{"compound": "Mg2TiNb4Fe2O15", "space_group": "P-1, triclinic", "method": "ML-r2SCAN+U", "electron effective mass m* [m₀]": 8}
{"compound": "Ba3Mo2O9", "space_group": "R-3c, rhombohedral", "method": "ML-r2SCAN+rVV10", "electron effective mass m* [m₀]": 5}
{"compound": "HfSeS", "space_group": "R3m", "method": "ML-HSE06 with spin-orbit coupling where it matters, over all directions", "electron effective mass m* [m₀]": 0.6}
{"compound": "PdCl2O2", "space_group": "R-3m, rhombohedral", "method": "ML-r2SCAN+rVV10", "electron effective mass m* [m₀]": 0.9}
{"compound": "Rb2RhO4", "space_group": "C2/m", "method": "ML-r2SCAN", "electron effective mass m* [m₀]": 16}
{"compound": "SnGe2Br6", "space_group": "C2/m, monoclinic", "method": "ML-r2SCAN+rVV10", "electron effective mass m* [m₀]": 0.4}
{"compound": "AgCrTiO4", "space_group": "I41md, tetragonal", "method": "ML-r2SCAN", "electron effective mass m* [m₀]": 1.9}
{"compound": "Ca3Mg2Ni3O8", "space_group": "P213, cubic", "method": "ML-r2SCAN", "electron effective mass m* [m₀]": 8}